This document contains no calculations or measurements, only machine-learned estimates of what each named method would give. Some random noise has been added.

Within surrogate r2SCAN, the bulk-to-interface segregation energy for the B_Si substitutional defect at the interface of NbNi<sub>3</sub> (relaxed from COD 1522733) on Si(111) (remark: an idealized interface) comes to -0.6 eV.
Evaluating the binding energy (neutral pair from neutral constituents, isolated defects minus complex) for a vacancy of O next to interstitial Cr in rutile GeO2 (P42/mnm) with surrogate HSE06 gives 2.1 eV.
Estimated work of separation after relaxation for the Mo(110)-on-TiO2-terminated cubic perovskite-type SrTiO<sub>3</sub>(001) interface carrying 3.3e14 H atoms per square centimetre (remark: not checked against measurements) (surrogate r2SCAN): about 1.2 J m⁻².
If surrogate HSE06 is used for Bi on Al's site next to interstitial Pd in zinc-blende AlAs, the resulting complex binding energy (neutral pair from neutral constituents, > 0 is attractive) is about 0.40 eV.
If surrogate HSE06 is used for interstitial S bound to the InV cluster in Ge, the resulting sequential binding energy (energy with which the preformed neutral cluster holds one further neutral interstitial) is about 3.2 eV.
In the case of the Al<sub>3</sub>Sc(111)-on-TiSi<sub>2</sub>(111) (C49 type) interface carrying H at 0.31 monolayer coverage (remark: this method has passed no lab check, and failed one on pairs that react), the film-substrate work of separation (including relaxation, with the impurity remaining on the surface where it is more stable) from surrogate r2SCAN+rVV10 is 1.63 J m⁻².
The minimum segregation energy (interface minus semiconductor interior, at the most favourable site) that surrogate r2SCAN assigns to the Pt interstitial at the boundary between Ge(110) and a film of Ti<sub>5</sub>Si<sub>3</sub> (remark: an idealized interface) is -2.2 eV.
Entry for the Ni interstitial trapped by the dopant-decorated vacancy Ge4V in diamond cubic Si (Fd-3m): surrogate HSE06 trap binding energy (last interstitial only, all species neutral, positive if trapped) = about 3.2 eV.
For the work of separation (relaxed separated slabs minus the joined interface, per unit area, with the impurity on its preferred side) of the Ta(110)-on-HfO<sub>2</sub>(001) (baddeleyite type) interface carrying 13.9 atoms/nm² of Cl (remark: this method failed a lab check: a work of adhesion's change between two substrates), surrogate r2SCAN+rVV10 yields 0.9 J m⁻².
Turning to interstitial Cu at the junction of Sr and Si(110) (remark: an idealized interface), the surrogate r2SCAN dopant segregation energy (best interface site relative to the semiconductor interior, negative if the interface is preferred) amounts to -1.80 eV.
For a system consisting of a Hf–W defect pair (Hf_i–W_i) in α-stannous oxide (P4/nmm), the surrogate HSE06 association energy (positive if bound) for neutral defects is -0.1 eV.
If surrogate HSE06 is used for diamond-cubic germanium containing a single vanadium interstitial attached to a monovacancy with three N substituted in its first shell, the resulting neutral-interstitial binding energy is 3.5 eV.
